Learned estimates of DFT results for real and hypothetical materials

ML-r2SCAN meta-GGA run on Sc4BeB3O2 [P-6m2] finished: ω_p = 3.55 eV
ML-r2SCAN+rVV10 with HSE06 band edges run on TbMg(110) (Pm-3m)/Nd2Se2S(01-11) (P-3m1) interface (remark: this method failed a lab check; 4f levels left out) finished: n-type Schottky barrier height = 0.02 eV
ML-r2SCAN meta-GGA run on Ir3H [P63/mmc] finished: predicted E_g = 0.00 eV
ML-r2SCAN meta-GGA run on AgAsS [Pnma], (100) surface finished: ionisation energy = 4.75 eV
ML-r2SCAN meta-GGA run on Sr-Cu-In compound SrCuIn5 [P4/mmm] finished: ω_p = 6.11 eV
ML-r2SCAN meta-GGA run on MgP2 (magnesium phosphide) [P21/c] finished: direction-averaged coefficient of linear thermal expansion (CLTE) at room temperature = 5.5 ppm/K
ML-r2SCAN meta-GGA run on (010) Sc4Ge4Se2S14O5 surface [Cm] finished: surface energy per unit area = 0.55 J/m2
ML-r2SCAN meta-GGA run on Sc6CuTe2 (scandium copper telluride) [P-62m] finished: formation energy from the elements = -0.68 eV/atom
ML-r2SCAN+rVV10 run on Y4PdAt5 [C2/m] finished: formation energy from the elements = -1.14 eV/atom
ML-r2SCAN meta-GGA run on LaCu2/BeTe(001) Schottky junction finished: interfacial energy σ = -1.04 J/m2
ML-r2SCAN+rVV10 with HSE06 band edges run on LaPO4(001)–Ir(001) interface finished: n-type Schottky barrier height = 3.94 eV
an ML model of a dielectric-dependent hybrid+SOC run on KTa0.75Sb0.25O3/La0.5Bi0.5InO3 on KTa0.5Nb0.5O3(001) (remark: this method failed a lab check) finished: electron barrier from KTa0.75Sb0.25O3 into La0.5Bi0.5InO3 = 1.03 eV